Calculated results with some random noise added

Task: estimate the approximate HSE06 result for a nearest-neighbor Ta<sub>Hf</sub>–Mg<sub>Hf</sub> pair in HfO<sub>2</sub> (Pca2<sub>1</sub>) (remark: the host may rearrange around Mg_Hf–Ta_Hf(+2); the host may rearrange around Mg_Hf–Ta_Hf(+1); a lower state of Mg_Hf–Ta_Hf(+2) may be missing).
Answer: (+1/+2) double donor level above the valence band 0.23 eV

Q: What does approximate HSE06 give for a nearest-neighbor Ta<sub>Hf</sub>–La<sub>Hf</sub> pair in HfO<sub>4</sub>Zr (Pc) (an ordered alloy) (remark: the host may rearrange around La_Hf–Ta_Hf(+2); the host may rearrange around La_Hf(+1))?
A: The binding energy E<sub>b</sub> (positive means attraction) for La<sub>Hf</sub><sup>+1</sup> + Ta<sub>Hf</sub><sup>+1</sup> -> (La<sub>Hf</sub>-Ta<sub>Hf</sub>)<sup>+2</sup> is 0 eV.

Q: What does approximate r²SCAN give for diffusion of interstitial F in ordered crystalline GaInO<sub>4</sub>Zn (P2/m) (1- charge state)?
A: The migration barrier height along [0 1 0] is 1.25 eV.

Q: What does approximate HSE06 give for As on Si's site next to Hf on Si's site in α-quartz SiO2 (P3221) (remark: As_Si–Hf_Si(-1) has rearranged away from the named sites; the host may rearrange around As_Si–Hf_Si(-1))?
A: The binding energy E<sub>b</sub> (positive means attraction) for As<sub>Si</sub><sup>-1</sup> + Hf<sub>Si</sub><sup>0</sup> -> (As<sub>Si</sub>-Hf<sub>Si</sub>)<sup>-1</sup> is 1.64 eV.